A fitted model's guesses for possibly hypothetical materials (not calculations):

ML-r2SCAN meta-GGA predicts that SiO2-BaO-Al2O3 glass (molar ratio 58:28.4:13.6) (remark: a learned potential made the glass) has a static dielectric constant ε_0 of 7.8. ML-r2SCAN meta-GGA predicts that ZrO2-Bi2O3-TiO2 glass (molar ratio 70.3:21.2:8.5) (remark: a learned potential made the glass) has a static dielectric constant ε_0 of 25.4. ML-r2SCAN meta-GGA gives Hf0.81La0.19O1.48N0.28 glass (remark: a learned potential made the glass) a static dielectric constant ε_0 of 22.0. ML-r2SCAN meta-GGA gives Hf0.37La0.36Y0.27O0.67N0.67 glass (remark: a learned potential made the glass) a static dielectric constant ε_0 of 24.0. ML-r2SCAN meta-GGA gives ZnO-SnO2-SiO2-P2O5 glass (molar ratio 64.6:16.9:12.7:5.8) (remark: a learned potential made the glass) a static dielectric constant ε_0 of 11.0. ML-r2SCAN meta-GGA predicts that Se75Sn14In6Te5 glass (remark: a learned potential made the glass) has a static dielectric constant ε_0 of 13.7. ML-r2SCAN meta-GGA predicts that Ta2O5-HfO2-CaO glass (molar ratio 33.3:36:30.7) (remark: a learned potential made the glass) has a static dielectric constant ε_0 of 17.2. ML-r2SCAN meta-GGA gives SiO2-B2O3-ZrO2 glass (molar ratio 88.3:6.4:5.3) (remark: a learned potential made the glass) a static dielectric constant ε_0 of 4.04.